Estimates, from a fitted model

# ML-estimated band gap [eV]; ML-estimated bulk modulus [gigapascals]; ML-estimated Debye temperature [kelvin]; ML-estimated thermal conductivity [W m⁻¹ K⁻¹]; ML-estimated shear modulus μ [GPa]
Rb2In3AgSe2.4O3.6, 1.70 44.7 210 1.17 21
Zn0.1Be0.9Se, 3.90 84 410 17.5 48
AgPC (Pnma), 2.43 37.4 240 3.92 20
Al0.2B0.8CuSe2, 2.90 91 310 2.48 39
SnH5CI2.5Br0.5N2, 1.69 10.1 150 1.09 5.5
Cd0.95Zn0.05Ga2S4, 3.45 47.6 290 2.59 24
SrHgP2O7, 4.25 66 330 1.26 30
ZnAs2MoO7, 3.33 35.4 280 1.94 20